Estimates, from a fitted model

ML-estimated formation enthalpy [eV/atom]
Sb₃Ni₂: -0.26
Ni₀.₅Mg₀.₅O (Fm3̄m): -2.2
Al₂Cd₂GeTe₂S₅: -0.8
tellurium(II) bromide: -0.32
In₁₆S₇: -0.38
Tl(AgTe)2: -0.16
Mg2N6: -0.05
Mn2ZnCoO4 (Fm-3m): -1.8
TbFeSe3: -1.2
TmAlN₂: -1.8
LiCo2S2: -0.70
calcium dioxide: -2.3
W₂Ni: -0.01
CdRb: -0.06
DySbO₄: -2.7
KLaCs₂Cl₆: -2.5
AgCS₂: 0.06
AgAl₅Se₈: -1.0
InTi: -0.24
calcium selenite: -2.1
Ce₃Si: -0.49
Na3Y3ErCrO9: -3.1
CoSb₂Zn: -0.20
LiAl0.24Co0.76O2: -2.0
Sc2Se3: -1.9
Al₉Cu₂ (P2₁/c): -0.12
GaH2: 0.05
InRu₂: 0.09
KMgAsH₁₂O₁₀: -1.4
Co2TaC (Fm-3m): -0.28
VFeGeO₄F: -2.2
La₂Sn₂S₇: -1.4